Neural-network predictions for known or invented materials (not calculations).

ML-r2SCAN run on La3Y3Si2 (#62) finished: bulk modulus = 45.9 GPa
ML-r2SCAN+rVV10 run on SrMgCdP2 (#14) finished: bulk modulus = 58 GPa
ML-r2SCAN run on Hf3Ti3Ga3Cu4Ni5 (#99) finished: bulk modulus = 158 GPa
ML-LDA run on CoPd (#187) finished: bulk modulus = 233 GPa
ML-r2SCAN run on Mo5Ge3 (#140) finished: bulk modulus = 229 GPa
ML-r2SCAN run on CaIr2P2 (#154) finished: bulk modulus = 144 GPa
ML-r2SCAN+rVV10 run on Tb2Zn2Ga9SbRh5 (#115) finished: bulk modulus = 127 GPa
ML-r2SCAN run on Mn4CuAl5 (#123) finished: bulk modulus = 101 GPa
ML-r2SCAN run on Ag6P21Au4N14 (#4) finished: bulk modulus = 71 GPa
ML-r2SCAN run on Nb3N2 (#164) finished: bulk modulus = 280 GPa
ML-r2SCAN run on Hf3Th6S (#36) finished: bulk modulus = 68 GPa
ML-r2SCAN+rVV10 run on CsNaY2Ti2V2O12 (#1) finished: bulk modulus = 90 GPa